# A fitted model's guesses for known or invented materials (not simulated directly)

With ML-r2SCAN+rVV10, we obtain for Fm-3m Ag(111) on R-3m KNdS2(10-14) a shortest nearest-neighbor distance across the interface of 2.67 Å.